According to ML-r²SCAN+rVV10 with HSE06 band edges, a manganese-for-gold substitution (Mn_Au) in cesium gold sulfide Cs2AuS (Cmmm) (remark: further charges may be stable) has a (+/0) donor level above the valence band of 0.88 eV.
According to ML-hybrid DFT (HSE06), an indium-for-actinium substitution (In_Ac) in sodium lanthanum actinium telluride Na2LaAcTe4 (P2/m) (remark: further charges may be stable) has a (+/0) donor level above the valence band of 0.30 eV.
According to ML-r²SCAN with HSE06 band edges, a manganese-for-cadmium substitution (Mn_Cd) in cadmium strontium oxide CdSr4O5 (I-4m2) (remark: further charges may be stable) has a (+/0) donor level above the valence band of 1.95 eV.
According to ML-hybrid DFT (HSE06), a silicon-for-nitrogen substitution (Si_N) in barium diazide (P2_1/m) (remark: further charges may be stable) has a (+/0) donor level above the valence band of 1.98 eV.
According to ML-r²SCAN with HSE06 band edges, interstitial thallium (Tl_i) in ErAl2Tl3HgSe5 (P2_1/m) (remark: further charges may be stable; 4f levels left out) has a (+/0) donor level above the valence band of 1.06 eV.
According to ML-hybrid DFT (HSE06), a cerium-for-cadmium substitution (Ce_Cd) in Ag2CdGeSe4 (I-42m) (remark: further charges may be stable) has a (+/0) donor level above the valence band of 0.80 eV.
At the ML-hybrid DFT (HSE06) level, a nitrogen-for-oxygen substitution (N_O) in lanthanum tungsten oxide La2WO6 (I4_1/acd) (remark: further charges may be stable) shows a (+/0) donor level above the valence band of 1.54 eV.
At the ML-r²SCAN+rVV10 with HSE06 band edges level, a rhenium-for-molybdenum substitution (Re_Mo) in WMoSe2S2 (P-6m2) (remark: further charges may be stable) shows a (+/0) donor level above the valence band of 1.04 eV.
According to ML-hybrid DFT (HSE06), Ni on Zn's site in MgZnO2 (Pmc21) (remark: further charges may be stable) has a (+/0) donor level above the valence band of 1.12 eV.
At the ML-r²SCAN with HSE06 band edges level, a gold-for-boron substitution (Au_B) in BNbO4 (Pna2_1) (remark: further charges may be stable) shows a (+/0) donor level above the valence band of 1.98 eV.
According to ML-hybrid DFT (HSE06), As vacancy in GaInAs2 (P-4m2) (remark: further charges may be stable) has a (+/0) donor level above the valence band of 0.71 eV.
According to ML-r²SCAN+rVV10 with HSE06 band edges, a nitrogen-for-oxygen substitution (N_O) in Te4O9 (R-3) (remark: further charges may be stable) has a (+/0) donor level above the valence band of 1.14 eV.
At the ML-DD-RSH-CAM level, interstitial chlorine (Cl_i) in ordered Cs0.5Li0.5Cl (P4/nmm) (remark: further charges may be stable) shows a (+/0) donor level above the valence band of 2.90 eV.
At the ML-hybrid DFT (HSE06) level, a carbon-for-oxygen substitution (C_O) in YMo2SbO9 (C2/c) (remark: further charges may be stable) shows a (+/0) donor level above the valence band of 2.65 eV.
At the ML-r²SCAN with HSE06 band edges level, a missing fluorine atom (v_F) in AgSiF5 (C2/c) (remark: further charges may be stable) shows a (+/0) donor level above the valence band of 3.15 eV.
According to ML-r²SCAN with HSE06 band edges, a gallium antisite on the indium site (Ga_In) in indium gallium selenide InGaSe3 (Pnma) (remark: further charges may be stable) has a (+/0) donor level above the valence band of 0.05 eV.
According to ML-DD-RSH-CAM, the hydrogen interstitial (H_i) in mercury zinc sulfide Hg2ZnS3 (Cmc2_1) (remark: further charges may be stable) has a (+/0) donor level above the valence band of 1.62 eV.
At the ML-hybrid DFT (HSE06) level, B on Na's site in Na2BGaO4 (P-3m1) (remark: further charges may be stable) shows a (+/0) donor level above the valence band of 3.97 eV.
At the ML-r²SCAN with HSE06 band edges level, Ge on Ga's site in BaGa4O7 (Pmn21) (remark: further charges may be stable) shows a (+/0) donor level above the valence band of 4.32 eV.
At the ML-DD-RSH-CAM level, a phosphorus antisite on the indium site (P_In) in ordered In0.5Ga0.5P (I-42d) (remark: further charges may be stable) shows a (+/0) donor level above the valence band of 1.19 eV.
At the ML-DD-RSH-CAM level, a lanthanum-for-barium substitution (La_Ba) in BaAuSF (Cmme) (remark: further charges may be stable) shows a (+/0) donor level above the valence band of 2.67 eV.
According to ML-hybrid DFT (HSE06), a samarium-for-cadmium substitution (Sm_Cd) in magnesium cadmium sulfide Mg5CdS6 (C2/m) (remark: further charges may be stable; 4f levels left out) has a (+/0) donor level above the valence band of 3.04 eV.
At the ML-hybrid DFT (HSE06) level, interstitial germanium (Ge_i) in SrGe2O5 (P-1) (remark: further charges may be stable) shows a (+/0) donor level above the valence band of 3.58 eV.
According to ML-hybrid DFT (HSE06), Cl on S's site in Cu2B2SeS3 (C2) (remark: further charges may be stable) has a (+/0) donor level above the valence band of 1.82 eV.